Learned estimates of DFT results for possibly hypothetical materials (not first-principles results)

tetragonal HgInAlTe4 (space group I-4, no. 82)
functional: ML-DFT-HSE06
predicted E_g: 1.69 eV

tetragonal Nb4SnS4(110) (space group I4/mcm, no. 140)
functional: ML-DFT-r2SCAN
vacuum work function: 5.08 eV

hexagonal Al15Zn5Ga16Ni6Ag2 (space group P63/mmc, no. 194)
functional: ML-r2SCAN, from the Fermi surface
⟨ħω_p⟩: 3.94 eV

orthorhombic KNaCdTe2 (space group Cmc21, no. 36), H interstitial
functional: an ML model of the study of a defect (r2SCAN+rVV10, against HSE06's band edges)
remark: further charges may be stable
mid-gap defect formation energy in the most favourable chemical-potential limit: 1.89 eV

monoclinic Rb4Cd4TeMoO12 (space group C2/m, no. 12)
functional: ML-DFT-r2SCAN
m_h*: 4.3 m_e

orthorhombic RbAg2TaS4 (space group Ama2, no. 40)
functional: ML-r2SCAN+rVV10
effective mass of electrons: 2.22 m_e

monoclinic Ba2ErP3S11 (space group P21/c, no. 14)
functional: ML-r2SCAN+U
bulk modulus B: 29.1 GPa

TeSb2 (space group Pnnm)
functional: ML-DFT-r2SCAN
mean linear CTE at room temperature: 15.7 10⁻⁶/K

monoclinic La2O2(SO4) (space group Pc, no. 7)
functional: ML-DFT-r2SCAN
effective mass of electrons: 5.0 m_e

tetragonal RbMgCl3 (space group P4/mmm, no. 123)
functional: ML-DFT-HSE06
predicted E_g: 6.04 eV

Si0.64Mg0.19Y0.17O0.61N0.74 glass
functional: ML-r2SCAN+rVV10
remark: a learned potential made the glass
density (d): 3.38 g/cm3

monoclinic Na2B4N5H (space group P21/c, no. 14)
functional: ML-DFT-r2SCAN
formation energy: -1.02 eV atom⁻¹

Pr3Sc6Be4B3 (space group P4/mmm)
functional: ML-DFT-r2SCAN
electron-phonon resistivity at 300 K: 120 μΩ-cm

YPt2 on ZnO(000-1)
functional: ML-r2SCAN with HSE06 band edges
remark: this method failed a lab check
n-type Schottky barrier height: -0.06 eV

Ca4MgIn (space group P4/mmm)
functional: ML-DFT-r2SCAN
plasma energy: 3.79 eV

SiO2-CaO-ZrO2-ZnO glass (molar ratio 60:18:12:10)
functional: ML-r2SCAN+rVV10
remark: a learned potential made the glass
modulus of elasticity: 74 GPa

monoclinic Sr2La2O5 (space group P21/m, no. 11)
functional: ML-DFT-r2SCAN
predicted E_g: 3.43 eV

MgMoO4 (110) on ScAl3C3 (0001)
functional: ML-r2SCAN+rVV10 with HSE06 band edges
VBO (MgMoO4 relative to ScAl3C3): -4.67 eV

InAs0.4375P0.5625/In0.125Ga0.875As on a (001) In0.3125Ga0.6875As substrate
functional: ML-HSE06 + spin-orbit coupling
remark: this method failed a lab check
VBO (InAs0.4375P0.5625 relative to In0.125Ga0.875As): -0.13 eV

amorphous Si67Ta17H10Co6 at 2.401 g/cm³
functional: ML-DFT-r2SCAN
remark: a learned potential made the glass
ε_s: 18.6

orthorhombic Ba3GaAs3 (space group Pnma, no. 62)
functional: ML-DFT-HSE06
ion-clamped dielectric constant: 8.8

orthorhombic YRh2Pt3 (space group Cmmm, no. 65)
functional: ML-DFT-r2SCAN
modulus of rigidity (G): 91 GPa

rhombohedral Li2BeF4 (space group R-3, no. 148)
functional: ML-DFT-r2SCAN
r2SCAN-calculated ε_inf: 1.86

tetragonal SrZr3Ti2O14 (space group P4/nbm, no. 125)
functional: ML-r2SCAN, quasi-harmonic to first order
average linear CTE at room temperature (r2SCAN): 6.5 10⁻⁶/K